ML estimates for real and hypothetical materials (not calculations)

With ML-DFT-r2SCAN, we obtain for Al4Cu2Zr3 (space group C2/m, No. 12) an elastic constant (C66) of 96.2 GPa.
With ML-r2SCAN+rVV10 and r2SCAN, we obtain for MgCo2Cu4Si2Te5S4 (space group Fmm2) a highest polar longitudinal frequency of 493 cm-1.